| crystal | space group | method | rigidity modulus [GPa] |
|---|---|---|---|
| KSc3O5 | No. 12 | ML-r2SCAN+rVV10 | 55 |
| Cu6Be3Sn3Se4S8 | No. 156 | ML-r2SCAN meta-GGA | 34.1 |
| Nb3AuC2 | P63/mmc | ML-r2SCAN meta-GGA | 94 |
| In3SbTe2 | No. 164 | ML-r2SCAN meta-GGA | 24.9 |
| TaCrGaC | P63mc | ML-r2SCAN meta-GGA | 114 |
| CuSn2S4 | No. 26 | ML-r2SCAN meta-GGA | 24.3 |
| Ni2PtIr2 | C2/m | ML-r2SCAN+rVV10 | 138 |
| Ca8La2YIn15O35 | No. 2 | ML-r2SCAN meta-GGA | 60 |
| PdBi2 | No. 164 | ML-r2SCAN+rVV10 | 18.4 |
| AcIrI | P-421m | ML-r2SCAN+rVV10 | 16.3 |
| NaFe2SnN | No. 63 | ML-r2SCAN meta-GGA | 36.4 |
| KTc3As2 | No. 12 | ML-r2SCAN meta-GGA | 27.2 |